Approximate values from a learned model for real and hypothetical materials

formula; space group; case; functional; remark; result
MgAlIO6; P42nm; (100) surface; ML-r2SCAN+rVV10; -; IP 8.13 eV
SrLaS2F; P4/nmm; -; ML-r²SCAN; without LO-TO splitting; top zone-centre optical mode 369 1/cm